Surrogate-model predictions

Compound & System & Theory & Remark & Transition level above valence band (-1/-2) [eV] \\
\hline
monoclinic HfO2 & Fe_Hf-Sr_Hf complex & ML-estimated HSE06 & shallow levels aren't counted & 1.7 \\